Learned estimates of DFT results for known or invented materials (not first-principles results).

| Formula | Space group | Theory | Poisson ratio (ν) |
|---|---|---|---|
| DyPdTe | P-62m, No. 189 | ML-r2SCAN | 0.350 |